Surrogate-model predictions

Compound & System & Functional & Binding energy of the complex formed via Sr_Hf(-2) + Li_i(-1) → Sr_Hf–Li_i(-3) [eV] \\
\hline
polar orthorhombic HfO2 & Li interstitial beside Sr on the Hf site & surrogate HSE06 & 0.25 \\